Properties predicted by machine learning for real and hypothetical materials.

Calculations on InSe (0001) (R3m) covered by ZnO (0001)A (P63mc) with ML-r2SCAN+rVV10 with HSE06 band edges yield a valence band offset ΔEv (positive if lower in InSe) of -1.5 eV.

Calculations on I-42d SiO2(001) on I41/a SrMoO4(001) with ML-r2SCAN+rVV10 with HSE06 band edges yield a valence band offset ΔEv (positive if lower in SrMoO4) of -0.5 eV.

Calculations on BAs (110) (F-43m) covered by LaLuO3 (001) (Pnma) with ML-r2SCAN+rVV10 with HSE06 band edges yield a valence band offset ΔEv (positive if lower in BAs) of -3.5 eV.

With ML-r2SCAN+rVV10 with HSE06 band edges, we obtain for CaMg2As2 (0001) (P-3m1) covered by InI (111) (Cmcm) a valence band offset ΔEv (positive if lower in CaMg2As2) of -0.3 eV.

Calculations on Li2PdO2 (001) (Immm) covered by InSbS3 (001) (Pnma) with ML-r2SCAN+rVV10 with HSE06 band edges yield a valence band offset ΔEv (positive if lower in Li2PdO2) of -0.9 eV.

Calculations on Ge (110) (Fd-3m) covered by ZnS (110) (F-43m) with ML-r2SCAN+rVV10 with HSE06 band edges yield a valence band offset ΔEv (positive if lower in Ge) of -2.2 eV.

Calculations on Cu2SiS3 (010) (Cc) covered by GdGaO3 (100) (Pnma), lattice match 2 with ML-r2SCAN+rVV10 with HSE06 band edges (remark: 4f levels left out) yield a valence band offset ΔEv (positive if lower in Cu2SiS3) of -3.4 eV.

With ML-r2SCAN+rVV10 with HSE06 band edges, we obtain for Fm-3m KBr(100) on P-3m1 BaMg2Bi2(10-11) a valence band offset ΔEv (positive if lower in BaMg2Bi2) of -4.4 eV.

Calculations on K3P (10-10) (P63/mmc) covered by HfSe2 (0001) (P-3m1) with ML-r2SCAN+rVV10 with HSE06 band edges yield a valence band offset ΔEv (positive if lower in K3P) of -0.5 eV.

Calculations on K2PdCl6 (111) (Fm-3m) covered by NaCl (100) (Fm-3m) with ML-r2SCAN+rVV10 with HSE06 band edges yield a valence band offset ΔEv (positive if lower in K2PdCl6) of 0.1 eV.

With ML-r2SCAN+rVV10 with HSE06 band edges, we obtain for PbS (100) (Fm-3m) covered by YPO4 (100) (I41/amd) a valence band offset ΔEv (positive if lower in PbS) of -3.9 eV.

With ML-r2SCAN+rVV10 with HSE06 band edges, we obtain for P63/mmc CaIn2P2(0001) on P4/nmm BaZrN2(001) a valence band offset ΔEv (positive if lower in BaZrN2) of 0.9 eV.

With ML-r2SCAN+rVV10 with HSE06 band edges, we obtain for Fm-3m LiCl(100) on R-3m CdCl2(0001) a valence band offset ΔEv (positive if lower in CdCl2) of 1.0 eV.

With ML-r2SCAN+rVV10 with HSE06 band edges, we obtain for FeP2 (001) (Pnnm) covered by AlN (11-20) (P63mc), lattice match 2 a valence band offset ΔEv (positive if lower in FeP2) of -2.0 eV.

With ML-r2SCAN+rVV10 with HSE06 band edges, we obtain for MoS2 (0001) (R3m) covered by Mg4Ta2O9 (0001) (P-3c1) a valence band offset ΔEv (positive if lower in MoS2) of -0.5 eV.

With ML-r2SCAN+rVV10 with HSE06 band edges, we obtain for SiO2 (101) (P41212) covered by BaMg2Sb2 (0001) (P-3m1) a valence band offset ΔEv (positive if lower in SiO2) of 4.5 eV.

With ML-r2SCAN+rVV10 with HSE06 band edges, we obtain for CuGaSe2 (110) (I-42d) covered by NdPO4 (001) (P21/c) (remark: 4f levels left out) a valence band offset ΔEv (positive if lower in CuGaSe2) of -3.6 eV.

Calculations on Fm-3m NaBr(100) on Pca21 Bi2MoO6(100) with ML-r2SCAN+rVV10 with HSE06 band edges yield a valence band offset ΔEv (positive if lower in Bi2MoO6) of 0.3 eV.

With ML-r2SCAN+rVV10 with HSE06 band edges, we obtain for I-42m Cu2CdGeSe4(001) on P63/mmc LiO(0001), fit 2 a valence band offset ΔEv (positive if lower in LiO) of 0.4 eV.

With ML-r2SCAN+rVV10 with HSE06 band edges, we obtain for BaTiO3 (110) (P4mm) covered by TbNiSb (110) (F-43m) (remark: 4f levels left out) a valence band offset ΔEv (positive if lower in BaTiO3) of 3.3 eV.

With ML-r2SCAN+rVV10 with HSE06 band edges, we obtain for CdTe (110) (F-43m) covered by GeAsSe (001) (Pnna) a valence band offset ΔEv (positive if lower in CdTe) of -0.6 eV.

With ML-r2SCAN+rVV10 with HSE06 band edges, we obtain for SrMg2N2 (10-11) (P-3m1) covered by ErAuSn (100) (F-43m) (remark: 4f levels left out) a valence band offset ΔEv (positive if lower in SrMg2N2) of 1.4 eV.

Calculations on ZnGeO3 (0001) (R-3) covered by KCl (100) (Fm-3m) with ML-r2SCAN+rVV10 with HSE06 band edges yield a valence band offset ΔEv (positive if lower in ZnGeO3) of -0.4 eV.

With ML-r2SCAN+rVV10 with HSE06 band edges, we obtain for Na2Te (111) (Fm-3m) covered by C (111) (Fd-3m) a valence band offset ΔEv (positive if lower in Na2Te) of -0.3 eV.